According to ML-r2SCAN, quasi-harmonic to first order, ScIr2 [P2/m, No. 10] has a r²SCAN orientation-averaged coefficient of linear thermal expansion at 300 K of 7.6 ×10⁻⁶ K⁻¹.

According to ML-r2SCAN, CdSe [R3m] has an αV/3 at 300 K of 4.0 ×10⁻⁶ K⁻¹.

According to ML-r2SCAN, Ba2SiO4 [Pnma, No. 62] has an αV/3 at 300 K of 14.6 ×10⁻⁶ K⁻¹.

At the ML-r2SCAN, quasi-harmonic to first order level, CaMg2N2 [I4/mcm] shows a r²SCAN orientation-averaged coefficient of linear thermal expansion at 300 K of 12.0 ×10⁻⁶ K⁻¹.

At the ML-r2SCAN+rVV10, quasi-harmonic to first order level, MgCdZn2Te4 [I-42m] shows a r²SCAN orientation-averaged coefficient of linear thermal expansion at 300 K of 6.7 ×10⁻⁶ K⁻¹.

At the ML-r2SCAN, quasi-harmonic to first order level, MgV2O4 [P1, No. 1] shows a r²SCAN orientation-averaged coefficient of linear thermal expansion at 300 K of 5.7 ×10⁻⁶ K⁻¹.

According to ML-r2SCAN+rVV10, Ba4B2Te2S4O [P4mm] has an αV/3 at 300 K of 15.2 ×10⁻⁶ K⁻¹.

According to ML-r2SCAN, quasi-harmonic to first order, Sr6Eu2Mg2In2N5 [I4_1/amd, No. 141] has a r²SCAN orientation-averaged coefficient of linear thermal expansion at 300 K of 12.9 ×10⁻⁶ K⁻¹.

At the ML-r2SCAN, quasi-harmonic to first order level, MoNi2Cu [Fm-3m, No. 225] shows a r²SCAN orientation-averaged coefficient of linear thermal expansion at 300 K of 10.5 ×10⁻⁶ K⁻¹.

At the ML-r2SCAN level, Mn8GaFe4Au9 [P4_2nm, No. 102] shows an αV/3 at 300 K of 15.2 ×10⁻⁶ K⁻¹.

According to ML-r2SCAN, Y7Tl3Bi4O25 [Pnma, No. 62] has an αV/3 at 300 K of 8.4 ×10⁻⁶ K⁻¹.

According to ML-r2SCAN, Li6Ti2O7 [P-1, No. 2] has an αV/3 at 300 K of 17.8 ×10⁻⁶ K⁻¹.

At the ML-r2SCAN, quasi-harmonic to first order level, Mo2IrO2 [Immm, No. 71] shows a r²SCAN orientation-averaged coefficient of linear thermal expansion at 300 K of 5.9 ×10⁻⁶ K⁻¹.

According to ML-r2SCAN, quasi-harmonic to first order, Na3Ag3La2F12 [Ia-3d, No. 230] has a r²SCAN orientation-averaged coefficient of linear thermal expansion at 300 K of 23.9 ×10⁻⁶ K⁻¹.

According to ML-r2SCAN, Ti5N6 [P63/mcm] has an αV/3 at 300 K of 8.2 ×10⁻⁶ K⁻¹.

According to ML-r2SCAN+U, ZnTi2O4 [I4_1/a, No. 88] has an αV/3 at 300 K of 5.8 ×10⁻⁶ K⁻¹.

At the ML-r2SCAN level, Ta2NiPbO7 [Ibam] shows an αV/3 at 300 K of 6.9 ×10⁻⁶ K⁻¹.

At the ML-r2SCAN+rVV10 level, Mg3SnO [Pm-3m] shows an αV/3 at 300 K of 17.2 ×10⁻⁶ K⁻¹.

According to ML-r2SCAN, quasi-harmonic to first order, La4FeNi [P2_1/m, No. 11] has a r²SCAN orientation-averaged coefficient of linear thermal expansion at 300 K of 9.5 ×10⁻⁶ K⁻¹.

At the ML-r2SCAN level, Si2BAsO8 [P-4, No. 81] shows an αV/3 at 300 K of 7.5 ×10⁻⁶ K⁻¹.

According to ML-r2SCAN+rVV10, CsMn5Rh3S12 [P2/m, No. 10] has an αV/3 at 300 K of 12.1 ×10⁻⁶ K⁻¹.

According to ML-r2SCAN, NbBO4 [I-4, No. 82] has an αV/3 at 300 K of 12.3 ×10⁻⁶ K⁻¹.

At the ML-r2SCAN, quasi-harmonic to first order level, Mg2Pd3O8 [C2/m, No. 12] shows a r²SCAN orientation-averaged coefficient of linear thermal expansion at 300 K of 6.1 ×10⁻⁶ K⁻¹.

At the ML-r2SCAN+U level, AcVO3 [Pm-3m, No. 221] shows an αV/3 at 300 K of 8.7 ×10⁻⁶ K⁻¹.

At the ML-r2SCAN, quasi-harmonic to first order level, Ti2Ag5SiB2 [P4/mbm, No. 127] shows a r²SCAN orientation-averaged coefficient of linear thermal expansion at 300 K of 14.3 ×10⁻⁶ K⁻¹.

According to ML-r2SCAN, quasi-harmonic to first order, Sr6Tb4HfO14 [Fm-3m] has a r²SCAN orientation-averaged coefficient of linear thermal expansion at 300 K of 7.8 ×10⁻⁶ K⁻¹.

At the ML-r2SCAN, quasi-harmonic to first order level, CaYBiSe4 [P2/m] shows a r²SCAN orientation-averaged coefficient of linear thermal expansion at 300 K of 12.3 ×10⁻⁶ K⁻¹.

According to ML-r2SCAN, quasi-harmonic to first order, Lu3Y13O24 [C2] has a r²SCAN orientation-averaged coefficient of linear thermal expansion at 300 K of 6.6 ×10⁻⁶ K⁻¹.

According to ML-r2SCAN, SiSb3Au3O5 [Imm2, No. 44] has an αV/3 at 300 K of 10.3 ×10⁻⁶ K⁻¹.

According to ML-r2SCAN, FeCo2Sn3Ge3 [P2_1/c, No. 14] has an αV/3 at 300 K of 13.7 ×10⁻⁶ K⁻¹.

According to ML-r2SCAN, Cd2SiAg2GeAu2S8 [I-4, No. 82] has an αV/3 at 300 K of 8.0 ×10⁻⁶ K⁻¹.

According to ML-r2SCAN+rVV10, quasi-harmonic to first order, Li2ZnF4 [Fd-3m] has a r²SCAN orientation-averaged coefficient of linear thermal expansion at 300 K of 24.7 ×10⁻⁶ K⁻¹.